Surrogate-model predictions for possibly hypothetical materials (not calculations):

crystal	space group	system	method	remark	result
SrSI	C2/m	F substitutional on S	an ML model of the study of a defect (r2SCAN+rVV10, against HSE06's band edges)	further charges may be stable	E_form (mid-gap Fermi level, growth conditions favoring the defect) 1.35 eV
PbSnO3	P4mm	(110) surface, from the bulk band edges	ML-r2SCAN	-	E_vac − E_VBM 6.08 eV
Hf₀.₃₃La₀.₃Al₀.₂₈Zr₀.₀₉O₁.₇₁ glass	-	-	ML-r2SCAN+rVV10	a learned potential made the glass	dens. 6.56 g/cm³
beryllium zinc nitride Be₂ZnN₂	I4/mmm	-	ML-r2SCAN	-	directionally averaged lattice thermal conductivity κ_l at 300 K for a monoisotopic composition (Peierls–Boltzmann equation, r2SCAN) 34 W m⁻¹ K⁻¹
BaCoAs	P-6m2	-	ML-r2SCAN	-	bulk modulus B 56 GPa
As₂₆H₂₂Cu₃N₈O₁₀	P1̄	-	ML-r2SCAN+rVV10	-	G 8.4 GPa
MnCr2O4	I41/a	neutral Cr vacancy, Cr-rich	ML-r2SCAN+U	-	formation enthalpy 5.05 eV
intermetallic NiIn	P6₃/mmc	(101̄1)-oriented surface	ML-r2SCAN	-	H adsorption energy (r2SCAN) -0.49 eV
Lu₃SbS₆	Cmc2₁	evaluated at temperature T = 300 K	ML-r2SCAN	-	monoisotopic lattice thermal conductivity 1.28 W m⁻¹ K⁻¹
K2ZrF6	C2/c	at 300 K	ML-r2SCAN	-	monoisotopic lattice thermal conductivity 1.33 W m⁻¹ K⁻¹
GeS2	P21/c	Al on Ge's site	ML-r2SCAN+rVV10 with HSE06 band edges	further charges may be stable	(0/-) CTL above the VBM 0.95 eV
Cu2WO4	P-1	Ni on Cu's site, in the growth that favours it most	ML-r2SCAN with HSE06 band edges	further charges may be stable	defect formation energy at mid-gap 1.01 eV